Neural-network predictions (not first-principles results).

| crystal | space group | method | result |
|---|---|---|---|
| intermetallic NbTiAl | Imma, no. 74 | ML-r2SCAN | permittivity at 633 nm (ε2) 24.7 |
| MnRh3Al4 | Pmmm | ML-r2SCAN | elastic constant (C13) 117 GPa |